Values estimated by a neural network for real and hypothetical materials (not calculations)

At the ML-HSE06+SOC level, InGaAs (In fraction 0.3125)/InAlAs (In fraction 0.25) on InAs0.125P0.875(001) (remark: this method failed a lab check) shows a hole barrier from the first layer into the second of 0.39 eV. According to ML-r²SCAN, Al1 Ni1 Ru1 Ti1 (Pmmm, #47) has a shear modulus of 89 GPa.